Calculated results with some random noise added

[approximate HSE06] hexagonal La2O3, vacancy-assisted diffusion of substitutional nitrogen on oxygen sites, +1 charge state: E_m in the (0 0 1) plane = 0.92 eV
[approximate r2SCAN] wurtzite GaN, phosphorus hopping between interstitial positions, +3 charge state: E_m in the (0 0 1) plane = 0.83 eV
[approximate r2SCAN] 3C-SiC, vacancy-assisted diffusion of substitutional germanium on silicon sites, -1 charge state, unpaired electrons: 3 (remark: If the spin changes on the way, to 1 unpaired electrons, the barrier in r2SCAN could be as low as 3.52 eV; If the spin changes on the way, to 1 unpaired electrons, the barrier in HSE06 could be as low as 3.47 eV): three-dimensional migration energy = 3.43 eV
[approximate HSE06] CdTe in F-43m, Al migration by the vacancy mechanism, zinc-blende, on Cd's site, paired with a vacancy of Cd, charge -1: three-dimensional migration energy = 2.02 eV
[approximate HSE06] CaF2 in Fm-3m, In migration by the vacancy mechanism, fluorite-type, on Ca's site, paired with a vacancy of Ca, charge -1: three-dimensional migration energy = 1.85 eV
[approximate r2SCAN] fluorite-type CoSi2, vacancy-assisted diffusion of substitutional gallium on cobalt sites: three-dimensional migration energy = 3.28 eV
[approximate HSE06] zinc blende InP, platinum hopping between interstitial positions, +1 charge state, unpaired electrons: 1: three-dimensional migration energy = 1.32 eV
[approximate r2SCAN] zinc blende ZnTe, silicon hopping between interstitial positions, neutral: three-dimensional migration energy = 0.33 eV
[approximate r2SCAN] β-Ga2O3, lithium hopping between interstitial positions, +1 charge state: migration energy along [0 1 0] = 0.8 eV
[approximate r2SCAN] zinc blende BAs, vacancy-assisted diffusion of substitutional selenium on arsenic sites, neutral (remark: In r2SCAN the search met a form with two or more host atoms on other elements' sites, 4.9 eV under the path's top; The r2SCAN search in 64 sites also met a path whose top is at only about 6.1 eV; The program warned of unstable_filling at the lowest form or on the highest hop, so an electronic state may not be the lowest; At the highest saddle the closed shell isn't the lowest electronic state): three-dimensional migration energy = 6.56 eV
[approximate r2SCAN] bulk 2H-MoS2, magnesium hopping between interstitial positions, +2 charge state: E_m in the (0 0 1) plane = 1.11 eV
[approximate r2SCAN] bcc Mo, vacancy-assisted diffusion of substitutional rhenium on molybdenum sites: three-dimensional migration energy = 1.57 eV